Surrogate-model predictions

compound  theory  remark  work of separation (WoS) [J/m^2]
tetragonal InGaAs2(100) [zincblende (110)]/rhombohedral Ba2NF(10-14) junction  ML-estimated r²SCAN+rVV10  -  0.9
P63/mmc Os(0001) on Pm-3m Ca3PN(100)  ML-estimated r²SCAN+rVV10  this method failed a lab check: work of separation  1.9
hexagonal Ta5N6(0001)/rhombohedral Ga2O3(0001) junction  ML-estimated r²SCAN+rVV10  this method failed a lab check: work of separation  4.4
MAX-phase Ti2GaN(0001)/half-Heusler LiAlSi(110) junction  ML-estimated r²SCAN+rVV10  this method failed a lab check: work of separation  3.2